Machine-learning estimates, not calculations

Pnnm PtGe2(110) on Cmcm NbB(010) by ML-predicted r²SCAN+rVV10 → work of separation (WoS) 3.51 J m-2
Si(111) [Fd$\bar{3}$m] on top of AlAs(111)B [F$\bar{4}$3m] by ML-predicted r²SCAN+rVV10 → work of separation (WoS) 1.88 J m-2